crystal, symmetry, method, largest atomic moment [μB]
MoVZn2O6, P2/m, ML-r2SCAN+U+rVV10, 1.3
Mn2V3O8, C2/m, ML-r2SCAN+U, 4
Sr2Ca3Mn5Te10, P-62c, ML-r2SCAN+rVV10, 4
CoTe23O48, Cm, ML-r2SCAN+U, 2.7